Surrogate-model predictions

[estimated HSE] beta-silicon nitride, nitrogen vacancy next to a substitutional selenium impurity at the nitrogen site (remark: shallow levels aren't counted): (2-/3-) thermodynamic transition level above the valence band edge = 5.6 eV
[estimated HSE] 4H-silicon carbide in No. 186, chlorine interstitial next to the silicon vacancy: binding energy for (V_Si–Cl_i)⁺ from V_Si⁰ + Cl_i⁺ (energy released on pairing) = 3.17 eV
[ML-HSE] CdTe (cadmium telluride), substitutional iron impurity at the cadmium site next to a substitutional arsenic impurity at the tellurium site: binding energy for neutral pair from neutral constituents (energy released on pairing) = 0.41 eV
[surrogate HSE] α-quartz silica in No. 154, migration of the chromium interstitial, q=+1: migration barrier = 0.33 eV